Output of a DFT surrogate for possibly hypothetical materials (not first-principles results)

With ML-r²SCAN, we obtain for CsLi₆MoO₆ [R3̄m, no. 166] a cell volume per atom of 11 Å^3/atom.
With ML-r²SCAN, we obtain for TiTa₅B₁₂ [P6/mmm, no. 191] a cell volume per atom of 9.1 Å^3/atom.